According to ML-r2SCAN+rVV10, a neutral Te vacancy in C6H8TeO4 in C2/c (Te-rich) has an E_form of 2.3 eV.
At the ML-r2SCAN level, a neutral Al vacancy in Ni3Ga2Al2 in R-3m (Al-rich) shows an E_form of 2.3 eV.
According to ML-r2SCAN, a neutral vacant O site in Ba2O6RuSr in #87 (O-rich) has an E_form of 1.7 eV.
According to ML-r2SCAN, a neutral vacant Ir site in Ir5Mg12Sr2 in #166 (Ir-rich) has an E_form of 1.4 eV.
According to ML-r2SCAN+U, a neutral vacant O site in Fe2GeO9Sr3 in #164 (O-rich) has an E_form of 0.3 eV.
At the ML-r2SCAN level, a neutral F vacancy in Rb2GeF6 in I-42m (F-rich) shows an E_form of 5.1 eV.
According to ML-r2SCAN, a neutral vacant Hg site in HgNSr3 in #221 (Hg-rich) has an E_form of 1.4 eV.
At the ML-HSE06 level, a neutral vacant Se site in GaSc2Se4Si in #164 (Se-rich) shows an E_form of 3.4 eV.
According to ML-r2SCAN+rVV10, a neutral vacant Te site in BaMgMnTe3 in #63 (Te-rich) has an E_form of 3.3 eV.
At the ML-r2SCAN level, a neutral Sr vacancy in SrAgP3O9 in P212121 (Sr-rich) shows an E_form of 9.7 eV.
According to ML-r2SCAN, a neutral vacant Ge site in Ge3SrY in #63 (Ge-rich) has an E_form of 0.6 eV.
At the ML-r2SCAN level, a neutral vacant Mo site in Hf2MoSb2Sc in #187 (Mo-rich) shows an E_form of 0.8 eV.